Estimated by a model fitted to DFT

With ML-r2SCAN+rVV10, we obtain for Ba(110) on ZrC(110) (rock salt structure) (remark: this method has passed no lab check, and failed one on pairs that react) an ideal work of separation of 2.04 J/m².
With ML-r2SCAN+rVV10, we obtain for the YNi<sub>2</sub>(111)/CsCuO(110) interface (remark: this method failed a lab check: work of separation) an ideal work of separation of 0.57 J/m².
With ML-r2SCAN+rVV10, we obtain for the FeRh(100)/Ti<sub>2</sub>C(100) interface an ideal work of separation of 4.28 J/m².
Calculations on Ga(010) on NbSi2(11−21) (C40 structure) with ML-r2SCAN+rVV10 (remark: this method has passed no lab check, and failed one on pairs that react) yield an ideal work of separation of 2.29 J/m².
Calculations on P63/mmc Mg(0001) on I4/mcm Zr2Ni(110) with ML-r2SCAN+rVV10 yield an ideal work of separation of 2.31 J/m².
Calculations on F-43m NbFeSb(110) on P-31m CaSb2O6(10-11) with ML-r2SCAN+rVV10 yield an ideal work of separation of 2.11 J/m².
With ML-r2SCAN+rVV10, we obtain for P63/mcm Y5Si3(10-10) on P6/mmm NbB2(10-11) an ideal work of separation of 3.21 J/m².
Calculations on Sc(0001) on top of LiCl(110) with ML-r2SCAN+rVV10 (remark: this method failed a lab check: a work of adhesion's change between two substrates) yield an ideal work of separation of 0.89 J/m².
Calculations on the HgIn(10-14)/tetragonal HfO<sub>2</sub>(101) interface with ML-r2SCAN+rVV10 (remark: this method failed a lab check: work of separation) yield an ideal work of separation of 0.63 J/m².
Calculations on the Bi(0001)/InSbS<sub>3</sub>(001) interface with ML-r2SCAN+rVV10 (remark: this method failed a lab check: work of separation) yield an ideal work of separation of 0.31 J/m².
Calculations on the LiPd(0001)/YNi<sub>2</sub>(111) interface with ML-r2SCAN+rVV10 yield an ideal work of separation of 3.2 J/m².
Calculations on the CuAu<sub>3</sub>(111)/YPt<sub>3</sub>(111) interface with ML-r2SCAN+rVV10 yield an ideal work of separation of 3.26 J/m².
With ML-r2SCAN+rVV10, we obtain for P63/mmc Ta3AlC2(0001) on P-3m1 Rb2PtC2(10-10) (remark: this method failed a lab check: work of separation) an ideal work of separation of 0.56 J/m².
Calculations on the MnIr(110)/YCuO<sub>2</sub>(10-10) interface with ML-r2SCAN+rVV10 (remark: this method failed a lab check: work of separation) yield an ideal work of separation of 2 J/m².
Calculations on the AlN(10-10)/MgV<sub>2</sub>O<sub>6</sub>(001) interface with ML-r2SCAN+rVV10 yield an ideal work of separation of 1.65 J/m².
Calculations on the HoMg(110)/cubic ZrO<sub>2</sub>(110) interface with ML-r2SCAN+rVV10 (remark: this method failed a lab check: work of separation) yield an ideal work of separation of 2.34 J/m².